ML estimates for possibly hypothetical materials:

With ML-r2SCAN+rVV10 with HSE06 band edges, we obtain for the P63/mmc CuAlO2 (11-20)/Pcca BiGaO3 (001) heterointerface a ΔE_v (CuAlO2 relative to BiGaO3) of 1.02 eV.